Surrogate-model predictions

When B<sub>6</sub>O(0001) deposited on MgF<sub>2</sub>(101) is calculated with ML-estimated r2SCAN+rVV10, the work of separation per unit area is 1.17 J/m2.
We ran ML-estimated r2SCAN+rVV10 on the Pt(001)/V-terminated V<sub>2</sub>AlC(0001) (211 MAX type) interface (remark: this method has passed no lab check, and failed one on pairs that react) and found that its interface separation energy is 6.11 J/m2.
We ran ML-estimated r2SCAN+rVV10 on GaAs(100) deposited on rhombohedral CuAlO<sub>2</sub>(01-12) and found that its work of separation per unit area is 0.79 J/m2.
When Ag<sub>3</sub>Sn(001) deposited on Ru<sub>2</sub>B<sub>3</sub>(10-12) is calculated with ML-estimated r2SCAN+rVV10, the work of separation per unit area is 2.73 J/m2.
When Fm-3m ThSe(100) on Fm-3m ZrN(100) is calculated with ML-estimated r2SCAN+rVV10, the work of separation per unit area is 0.95 J/m2.
When the Au(001)/ZrN(001) (rock salt type) interface is calculated with ML-estimated r2SCAN+rVV10 (remark: this method has passed no lab check, and failed one on pairs that react), the interface separation energy is 2.44 J/m2.
We ran ML-estimated r2SCAN+rVV10 on YbSi<sub>2</sub>(11-20) deposited on RuAl<sub>2</sub>(001) (remark: this method failed a lab check: work of separation) and found that its work of separation per unit area is 2.44 J/m2.
When Nb<sub>5</sub>Ge<sub>3</sub>(110) deposited on OsAl<sub>2</sub>(101) is calculated with ML-estimated r2SCAN+rVV10 (remark: this method failed a lab check: work of separation), the work of separation per unit area is 3.79 J/m2.
We ran ML-estimated r2SCAN+rVV10 on NdAlO<sub>3</sub>(10-14) deposited on BaF<sub>2</sub>(110) and found that its work of separation per unit area is 0.89 J/m2.
We ran ML-estimated r2SCAN+rVV10 on AlTi<sub>4</sub>N<sub>3</sub>(0001) deposited on CrB(021) and found that its work of separation per unit area is 6.3 J/m2.
We ran ML-estimated r2SCAN+rVV10 on Pbcn Mo2C(101) on Fm-3m DyH2(111) and found that its work of separation per unit area is 2.83 J/m2.
When PrB<sub>6</sub>(111) deposited on Zr<sub>3</sub>AlN(001) is calculated with ML-estimated r2SCAN+rVV10, the work of separation per unit area is 2.51 J/m2.
When Pnma Sr3SiO(010) on I-42m Zr3GeO8(001) is calculated with ML-estimated r2SCAN+rVV10, the work of separation per unit area is 1.55 J/m2.
We ran ML-estimated r2SCAN+rVV10 on NbAu<sub>2</sub>(10-11) deposited on NdPt<sub>2</sub>(110) and found that its work of separation per unit area is 3.17 J/m2.
We ran ML-estimated r2SCAN+rVV10 on the Ce(001)/Al-terminated Nb<sub>2</sub>AlC(0001) (211 MAX type) interface (remark: this method has passed no lab check, and failed one on pairs that react) and found that its interface separation energy is 2.66 J/m2.
When InTe(111) deposited on PdCu<sub>3</sub>(111) is calculated with ML-estimated r2SCAN+rVV10, the work of separation per unit area is 1.77 J/m2.
When WP<sub>2</sub>(010) deposited on ZnO<sub>2</sub>H<sub>2</sub>(001) is calculated with ML-estimated r2SCAN+rVV10 (remark: this method failed a lab check: work of separation), the work of separation per unit area is 1.19 J/m2.
When the CuAu(101)/Hf-terminated SrHfO<sub>3</sub>(010) (orthorhombic perovskite type) interface is calculated with ML-estimated r2SCAN+rVV10 (remark: this method failed a lab check: a work of adhesion's change between two substrates), the interface separation energy is 1.11 J/m2.
We ran ML-estimated r2SCAN+rVV10 on Ti(10-10) deposited on KHgF<sub>3</sub>(100) (remark: this method failed a lab check: work of separation) and found that its work of separation per unit area is 5.13 J/m2.
When Im-3m Nb(111) on Fm-3m YN(100) is calculated with ML-estimated r2SCAN+rVV10 (remark: this method failed a lab check: work of separation), the work of separation per unit area is 2.32 J/m2.
When Na(111) deposited on AcOCl(001) is calculated with ML-estimated r2SCAN+rVV10 (remark: this method failed a lab check: work of separation), the work of separation per unit area is 0.11 J/m2.
We ran ML-estimated r2SCAN+rVV10 on Pm-3m Ti3InN(100) on F-43m BP(100) (remark: this method failed a lab check: work of separation) and found that its work of separation per unit area is 3.69 J/m2.
We ran ML-estimated r2SCAN+rVV10 on P63/mmc Al5C3N(0001) on Fm-3m K2Te(110) and found that its work of separation per unit area is 0.38 J/m2.
When La(111) on Si3N4(10−10) (β-silicon nitride structure) is calculated with ML-estimated r2SCAN+rVV10 (remark: this method failed its lab check), the interface separation energy is 2.61 J/m2.